Rough figures, taken from calculations and perturbed at random

approximate HSE06 gives the H_i-O_i complex in monoclinic HfO2 a binding energy (positive if they attract) (between neutral defects) of 3.05 eV.

approximate HSE06 gives O on the N sublattice and one C atom in place of a host N atom on neighbouring sites in wurtzite GaN a binding energy of the neutral pair of 2.73 eV.

approximate HSE06 predicts that one Co atom in an interstitial position paired with Zn at a site normally held by Si at nearest-neighbour distance in diamond cubic Si (space group Fd-3m) has a binding energy (positive if they attract) (between neutral defects) of 2.02 eV.

approximate HSE06 gives Hf occupying one Al site and Mg at a site normally held by Al side by side in α-Al2O3 a binding energy (positive if they attract) (Hf_Al(-1) + Mg_Al(-1) → Hf_Al–Mg_Al(-2)) of -0.5 eV.

approximate HSE06 gives a C atom at an interstitial site beside a S atom occupying a C site in C (space group Fd-3m) (remark: the host may rearrange around S_C–C_i(0)) a binding energy for all-neutral constituents of 5.91 eV.